Learned estimates of DFT results for real and hypothetical materials (not first-principles results):

Al₄Mo₂O₉(201̄) surface in C2/m / ML-r2SCAN+U / ionization energy 5.84 eV
MgPa₂CO₄(101̄1) surface in R3̄m / ML-r2SCAN meta-GGA / ionization energy 4.36 eV
Cu₃Ni₂NbO₆(010) surface in C2/m / ML-r2SCAN meta-GGA / ionization energy 4.59 eV
UBr2F in R3m, (11-20) surface / ML-r2SCAN+rVV10 / ionization energy 4.11 eV
SrTm2O4 in Cmcm, (150) surface / ML-r2SCAN meta-GGA (remark: 4f levels left out) / ionization energy 4.73 eV
Ga₂Se₅(010) surface in P2₁2₁2 / ML-r2SCAN meta-GGA / ionization energy 5.65 eV
BaIn6Ga4TeO19 in P-1, (10-1) surface / ML-r2SCAN meta-GGA / ionization energy 6.01 eV
Ga₂O₃(010) surface in Cc / ML-r2SCAN meta-GGA / ionization energy 7.74 eV
Li₃Ca₂BiO₆(010) surface in Fddd / ML-r2SCAN meta-GGA / ionization energy 5.12 eV
Sr₃V₆In₂O₂₁(010) surface in Pccn / ML-r2SCAN meta-GGA / ionization energy 7.09 eV
SrTi4N6 in Cmcm, (130) surface / ML-r2SCAN meta-GGA / ionization energy 3.90 eV
NaUN₂(112̄3) surface in R3̄m / ML-r2SCAN+rVV10 / ionization energy 2.33 eV
OsAs₂Se(321) surface in Pnnm / ML-r2SCAN meta-GGA / ionization energy 5.00 eV
CsSmGeS₄(001) surface in P2₁2₁2₁ / ML-r2SCAN+rVV10 (remark: 4f levels left out) / ionization energy 4.15 eV
CaAuGaO₄(102̄) surface in P2₁/c / ML-r2SCAN+rVV10 / ionization energy 5.59 eV
CaTe(112̄4) surface in P6₃/mmc / ML-DFT (PBEsol) / ionization energy 4.73 eV
Sm₂GeO₅(210) surface in Pnma / ML-r2SCAN meta-GGA (remark: 4f levels left out) / ionization energy 6.38 eV
CaNb₂O₆(010) surface in P2₁/c / ML-r2SCAN+U / ionization energy 7.05 eV
Zn3TeSe2 in Cc, (201) surface / ML-r2SCAN meta-GGA / ionization energy 5.71 eV
Ca₂MgCrO₆(101̄) surface in P1̄ / ML-r2SCAN meta-GGA / ionization energy 6.04 eV
K₇Na₇Ti₁₅Pb₂O₄₁(311̄) surface in C2/m / ML-r2SCAN+rVV10 / ionization energy 5.55 eV
BaSe₃(100) surface in P4̄2₁m / ML-r2SCAN+rVV10 / ionization energy 5.42 eV
K2S in P63/mmc, (0001) surface / ML-r2SCAN+rVV10 / ionization energy 2.55 eV
Rb₂HfSe₃(001) surface in P2₁ / ML-r2SCAN meta-GGA / ionization energy 4.10 eV
Y(NH₃)₅(BH₄)₃(101̄0) surface in P6₃ / ML-r2SCAN+rVV10 / ionization energy 6.32 eV
Ni₂SiO₄(101̄0) surface in P6₃mc / ML-r2SCAN+U+rVV10 / ionization energy 5.96 eV
ordered Mg₀.₅Cd₀.₅SiP₂(100) surface in I4̄ / ML-r2SCAN meta-GGA / ionization energy 5.25 eV
RaMnO₃(112̄0) surface in P6₃cm / ML-r2SCAN meta-GGA / ionization energy 4.11 eV
Na₃ScAl₂C₃(100) surface in Imm2 / ML-r2SCAN meta-GGA / ionization energy 2.23 eV
TiHSeCl(112̄0) surface in R3m / ML-r2SCAN+rVV10 / ionization energy 5.85 eV
K₇La₁₄UAu₇O₃₁(110) surface in P1̄ / ML-r2SCAN meta-GGA / ionization energy 3.62 eV
HSbTeO₆(011) surface in Imma / ML-r2SCAN meta-GGA / ionization energy 7.21 eV